Machine-learning estimates for known or invented materials (not simulated directly).

Ta(OH)Cl (P212121) by ML-r2SCAN+U -> V/N 14.8 Å³/atom